crystal & functional & remark & work of separation W_sep [J m⁻²] \\
\hline
BaZrO3(110) deposited on SrAs(10-10) & ML-r2SCAN+rVV10 & this method failed a lab check & 1.3 \\
Au(111) deposited on NbTe4(100) & ML-r2SCAN+rVV10 & this method failed a lab check & 0.9 \\
LaGa2(10-11) deposited on RhSi(110) & ML-r2SCAN+rVV10 & this method failed a lab check & 2.4 \\
AlGaN2(110) [wurtzite (10-10)] deposited on NdSF(001) & ML-r2SCAN+rVV10 & this method failed a lab check & 1.2 \\
monoclinic HfO2(111) deposited on BaF2(111) & ML-r2SCAN+rVV10 & this method failed a lab check & 1.1 \\
Bi2Ru2O7(111) deposited on AlWO4(20-1) & ML-r2SCAN+rVV10 & this method failed a lab check & 1.1 \\
Fd-3m YNi2(100) on P4mm BaTiO3(210) & ML-r2SCAN+rVV10 & this method failed a lab check & 2.4 \\
Pm-3m MgPd(100) on P63mc InN(0001)A & ML-r2SCAN+rVV10 & this method failed a lab check & 2.9 \\
Ag2BaSnSe4(001) deposited on Sc2O2S(0001) & ML-r2SCAN+rVV10 & this method failed a lab check & 0.3 \\
Ag(111) deposited on Rb2PtS2(011) & ML-r2SCAN+rVV10 & this method failed a lab check & 0.6 \\
cubic PbTiO3(100) deposited on BaO(100) & ML-r2SCAN+rVV10 & this method failed a lab check & 2.4 \\
Ge2Sb2Te5(0001) deposited on Rb2O(111) & ML-r2SCAN+rVV10 & this method failed a lab check & 0.4 \\
Fm-3m AgCl(100) on Pbam Ca2SnO4(010) & ML-r2SCAN+rVV10 & this method failed a lab check & 1.2 \\
Ta2Si(112) deposited on KI(110) & ML-r2SCAN+rVV10 & this method failed a lab check & 0.7 \\
Bi2Al4O9(010) deposited on GaSb(110) & ML-r2SCAN+rVV10 & this method failed a lab check & 0.3 \\
CaF2(110) deposited on NiBr2(0001) & ML-r2SCAN+rVV10 & this method failed a lab check & 0.2 \\
Fe(110) deposited on TiN(100) & ML-r2SCAN+rVV10 & this method failed a lab check & 2.6 \\
In(001) deposited on RbHgF3(100) & ML-r2SCAN+rVV10 & this method failed a lab check & 1.8 \\
YbPd(111) deposited on Ra(110) & ML-r2SCAN+rVV10 & this method failed a lab check & 1.7 \\
CaZn2P2(0001) deposited on hexagonal Co(10-10) & ML-r2SCAN+rVV10 & this method failed a lab check & 2.4 \\
PtAs2(100) deposited on TiO2(110) [P4_2/mnm] & ML-r2SCAN+rVV10 & this method failed a lab check & 0.6 \\
LaYO3(110) deposited on cubic BN(100), lattice match 2 & ML-r2SCAN+rVV10 & this method failed a lab check & 2.8 \\
LaBi(100) deposited on NbPd3(001) & ML-r2SCAN+rVV10 & this method failed a lab check & 2.4 \\
Pm-3m FeNi3(110) on Fd-3m LaRu2(111) & ML-r2SCAN+rVV10 & this method failed a lab check & 3.5 \\
KF(100) deposited on WSe2(0001) & ML-r2SCAN+rVV10 & this method failed a lab check & 0.2 \\
LaTaO4(001) deposited on PtS(110) & ML-r2SCAN+rVV10 & this method failed a lab check & 1.1 \\
I4/mmm In(101) on Pmn21 Te2SO7(110) & ML-r2SCAN+rVV10 & this method failed a lab check & 0.6 \\
R-3m Sb(0001) on P63/mmc AlTi4N3(0001) & ML-r2SCAN+rVV10 & this method failed a lab check & 2.2 \\
NbAs(101) deposited on Ni3Se2(01-12) & ML-r2SCAN+rVV10 & this method failed a lab check & 2.0 \\
BaMg2Sb2(10-11) deposited on NiGe(001), lattice match 3 & ML-r2SCAN+rVV10 & this method failed a lab check & 1.1 \\
InAs(110) deposited on BiCuS2(001) & ML-r2SCAN+rVV10 & this method failed a lab check & 0.5 \\
I41/amd NbBO4(100) on R-3m PdCoO2(01-12) & ML-r2SCAN+rVV10 & this method failed a lab check & 1.2 \\